These calculated values have been blurred a little, so none is exact

compound, symmetry, case, functional, remark, binding energy (positive if they attract) (Si_Hf(-2) + Sr_Hf(-2) → Si_Hf–Sr_Hf(-4)) [eV]
monoclinic HfO2, P21/c, Si-on-Hf substitution as a nearest neighbour of substitutional Sr on the Hf site, approximate HSE06, some electrons of Si_Hf–Sr_Hf(-4) may be the host's own; some electrons of Si_Hf(-2) may be the host's own, -0.89